Estimates from a network trained on simulations for possibly hypothetical materials.

With ML-r²SCAN+rVV10, we obtain for the Zr–Se exchange defect in Sr₂ZrSe₄ [No. 65] (charge: 0) an energy to exchange two nearby atoms of 7.17 eV.
With ML-DFT-r2SCAN, we obtain for the Ga–Sn exchange defect in MnGaSn [No. 129] (charge: 0) an energy to exchange two nearby atoms of 0.34 eV.